Estimates, from a fitted model

# ML-estimated electrical resistivity [μΩ cm]; ML-estimated maximum zone-centre phonon frequency [THz]; ML-estimated volume per atom [Å³]; ML-estimated coefficient of thermal conductivity [W/mK]; ML-estimated modulus of compression [GPa]
iron antimonide (Fe$_{3}$Sb$_{7}$) | 110 8.16 20.9 3.7 89
intermetallic La$_{4}$V$_{12}$Ni$_{7}$Pd$_{3}$ | 140 8.63 16.32 4.6 118